Estimated by a model fitted to DFT

{"formula": "cadmium (0001) in contact with zircon-structured yttrium phosphate (100)", "xc": "ML-r2SCAN+rVV10", "remark": "this method failed a lab check: a work of adhesion's change between two substrates", "work of separation [J/m²]": 0.4}
{"formula": "chromium aluminum carbide (0001) (P6₃/mmc)/yttrium diboride (112̄0) (P6/mmm) interface", "xc": "ML-r2SCAN+rVV10", "work of separation [J/m²]": 3.7}
{"formula": "PtAl (110) (P2₁3)/niobium digermanide (101̄0) (P6₂22) interface", "xc": "ML-r2SCAN+rVV10", "work of separation [J/m²]": 3.4}
{"formula": "Sb₂Te (0001) (P3̄m1)/boron nitride (0001) (P6₃/mmc) interface", "xc": "ML-r2SCAN+rVV10", "remark": "this method failed a lab check: work of separation", "work of separation [J/m²]": 0.3}
{"formula": "Pm-3m NbIr3(100) on I4/mcm Zr2Ni(110)", "xc": "ML-r2SCAN+rVV10", "work of separation [J/m²]": 5.6}
{"formula": "titanium trialuminide (001) (I4/mmm)/bismuth metasilicate (100) (Cmc2₁) interface", "xc": "ML-r2SCAN+rVV10", "remark": "this method failed a lab check: work of separation", "work of separation [J/m²]": 3.5}
{"formula": "calcium sulfate (001) (Cmcm)/niobium pentoxide (001) (C2/c) interface", "xc": "ML-r2SCAN+rVV10", "work of separation [J/m²]": 0.6}
{"formula": "P4/mbm YB4(001) on Pm-3m VTc(111)", "xc": "ML-r2SCAN+rVV10", "work of separation [J/m²]": 5}
{"formula": "titanium (0001) in contact with CrB-structured yttrium monosilicide (010)", "xc": "ML-r2SCAN+rVV10", "remark": "this method has passed no lab check, and failed one on pairs that react", "work of separation [J/m²]": 2.5}
{"formula": "Pd₃Te₂ (010) (Cmcm)/ruthenium disulfide (100) (Pa3̄) interface", "xc": "ML-r2SCAN+rVV10", "remark": "this method failed a lab check: work of separation", "work of separation [J/m²]": 1.6}
{"formula": "ZrRh₃ (111) (Pm3̄m)/lanthanum tristannide (100) (Pm3̄m) interface", "xc": "ML-r2SCAN+rVV10", "work of separation [J/m²]": 3.3}
{"formula": "nickel germanide (001) (Pnma)/cadmium sulfide (110) (F4̄3m) interface", "xc": "ML-r2SCAN+rVV10", "remark": "this method failed a lab check: work of separation", "work of separation [J/m²]": 1}